Machine-learning estimates, not calculations

{"formula": "film of ScSi(111) (Cmcm) on VN(100) (Fm-3m)", "xc": "ML-predicted r2SCAN+rVV10", "work of separation [J/m^2]": 1.65}
{"formula": "film of Hf2S(0001) (P63/mmc) on Ta4N5(100) (I4/m)", "xc": "ML-predicted r2SCAN+rVV10", "work of separation [J/m^2]": 3.81}
{"formula": "film of CdAs2O6(10-11) (P-31m) on Y2GeO5(20-1) (C2/c)", "xc": "ML-predicted r2SCAN+rVV10", "work of separation [J/m^2]": 1.42}
{"formula": "film of YB2(10-10) (P6/mmm) on Hf2S(10-10) (P63/mmc)", "xc": "ML-predicted r2SCAN+rVV10", "work of separation [J/m^2]": 4.05}
{"formula": "Pm-3m LuPd(100) on Fm-3m Ir(111)", "xc": "ML-predicted r2SCAN+rVV10", "work of separation [J/m^2]": 5.03}
{"formula": "film of RuGe(100) (P213) on Ag2BaGeS4(001) (I-42m)", "xc": "ML-predicted r2SCAN+rVV10", "work of separation [J/m^2]": 1.34}
{"formula": "film of Bi2In4S9(001) (P21/m) on YF3(010) (Pnma)", "xc": "ML-predicted r2SCAN+rVV10", "work of separation [J/m^2]": 0.52}
{"formula": "CuZn(110) on top of WSi2(110)", "xc": "ML-predicted r2SCAN+rVV10", "remark": "this method has passed no lab check, and failed one on pairs that react", "work of separation [J/m^2]": 2.93}
{"formula": "film of Ti(0001) (P63/mmc) on Nb5Si3(110) (I4/mcm)", "xc": "ML-predicted r2SCAN+rVV10", "work of separation [J/m^2]": 4.95}
{"formula": "film of Zr(10-10) (P63/mmc) on HfSiO4(110) (I41/amd)", "xc": "ML-predicted r2SCAN+rVV10", "remark": "this method failed a lab check: work of separation", "work of separation [J/m^2]": 1.69}
{"formula": "film of TaB2(0001) (P6/mmm) on Ir2Si(010) (Pnma)", "xc": "ML-predicted r2SCAN+rVV10", "work of separation [J/m^2]": 5.94}
{"formula": "P63/mmc Mg(0001) on P-3m1 SrMg2As2(0001)", "xc": "ML-predicted r2SCAN+rVV10", "remark": "this method failed a lab check: work of separation", "work of separation [J/m^2]": 0.65}
{"formula": "film of NiSi2(110) (Fm-3m) on ScNiBi(110) (F-43m)", "xc": "ML-predicted r2SCAN+rVV10", "remark": "this method failed a lab check: work of separation", "work of separation [J/m^2]": 2}
{"formula": "R-3m PtCoO2(0001) on P21/c TaON(100)", "xc": "ML-predicted r2SCAN+rVV10", "remark": "this method failed a lab check: work of separation", "work of separation [J/m^2]": 2.75}
{"formula": "film of Pt2Ge3(001) (Pnma) on SrZn2P2(0001) (P-3m1)", "xc": "ML-predicted r2SCAN+rVV10", "remark": "this method failed a lab check: work of separation", "work of separation [J/m^2]": 1.13}
{"formula": "film of PtSe2(0001) (P-3m1) on V6C5(0001) (P3112)", "xc": "ML-predicted r2SCAN+rVV10", "work of separation [J/m^2]": 1.26}